A fitted model's guesses for possibly hypothetical materials.

At the ML-DFT-r2SCAN level, TeV2W5 in I4/mmm shows a density of 14.5 g/cm³.